Formula  Method  Remark  Ideal work of separation [J m-2]
ScPd3 (111) [Pm-3m] with a Ti2GaC (0001) [P63/mmc] overlayer, fit 4  ML-r2SCAN+rVV10  this method failed a lab check  4.41
Al2O3 (0001) [R-3c] with a Ba3Nb2O8 (01-12) [R-3m] overlayer  ML-r2SCAN+rVV10  this method failed a lab check  1.63